Please note that all values here are machine-learned estimates of the indicated method's results, not actual calculations or measurements. Some random noise has been added.

Surrogate r2SCAN+rVV10 predicts the relaxed work of separation (cost per unit area of detaching the film, with the impurity on the more favourable face) for an overlayer of Bi (0001) on CoSi2 (111) (fluorite type) with an amount of Ti equivalent to 0.86 ML at the buried interface (remark: this method has passed no lab check, and failed one on pairs that react) to be about 1.9 J/m^2.
For reference, the surrogate DFT (r2SCAN) minimum segregation energy (interface minus semiconductor interior, at the most favourable site) for a substitutional B atom at the buried interface of Ag3Sb-covered Si (111) (remark: an idealized interface) is -0.2 eV.
Evaluating the pair binding energy (> 0 is attractive) for neutral defects for an O interstitial defect neighboring Zr incorporated on the Si sublattice in zinc-blende Si$_{0.5}$Ge$_{0.5}$ (alloy in an ordered configuration) with surrogate hybrid DFT (HSE06) gives 1.1 eV.
Entry for the Ni (111)/Hf-terminated SrHfO3 (010) (orthorhombic perovskite type) interface after the addition of 1.1e15 atoms/cm² of Zr (remark: not checked against measurements): surrogate DFT (r2SCAN) relaxed separation work (lower of the values for leaving the impurity on the film or on the substrate) = about 1.66 J/m^2.
Result for the Tl (0001)/LiTaO3 (10-10) (lithium niobate type) interface with O at 1.67 monolayer coverage (remark: not checked against measurements), surrogate DFT (r2SCAN) level, relaxed interfacial work of separation: 0.0 J/m^2.
For interstitial N sitting between the LaGe film and the Si (111) surface (remark: an idealized interface), we find the surrogate DFT (r2SCAN) segregation energy (energy change on moving the dopant from inside the semiconductor to its most stable interface site) to be -2.53 eV.
The dopant segregation energy (best interface site relative to the semiconductor interior, negative if the interface is preferred) obtained with surrogate DFT (r2SCAN) for In on a host lattice site at the interface of Si (001) with an overlayer of a-AlO1.29N0.14 (remark: an idealized interface; a learned potential made the glass) is about -0.1 eV.
Note that the surrogate hybrid DFT (HSE06) binding energy (positive if they attract) (between neutral defects) for the (Nb_i + Co_Ge) complex in diamond-cubic Ge (Fd-3m, No. 227) is about 2.05 eV.
We report the surrogate r2SCAN+rVV10 relaxed separation work for Ti-terminated TiB2 (0001) (aluminium diboride type) covered first with 9.5 atoms/nm² of F and then with Mo (110) (remark: this method has passed no lab check, and failed one on pairs that react) as 1.0 J/m^2.
Surrogate DFT (r2SCAN) interface segregation energy (referenced to the dopant inside the semiconductor, negative if the best interface site attracts it) for one Bi atom in place of a host Ge atom at the Ge (001) face beneath a layer of La (remark: an idealized interface): -2.1 eV.
The relaxed interfacial work of separation for Pt (001) on InTaO4 (010) (wolframite type) with C at an areal density of 12.0 nm^-2 trapped beneath the film (remark: not checked against measurements), according to surrogate DFT (r2SCAN), is about 0.9 J/m^2.
